Learned estimates of DFT results for possibly hypothetical materials

Q: What does ML-DFT (r2SCAN) give for KLiS2O7 (P-1)?
A: The ion-clamped dielectric constant is 2.24.